Within ML-r²SCAN, amorphous SiO2/HfO2 with an oxide layer of 50% V and 50% Lu (remark: a learned potential made the glass; this method failed a lab check; the HfO2 is largely crystalline) is found to have a ΔVth of -0.120 V.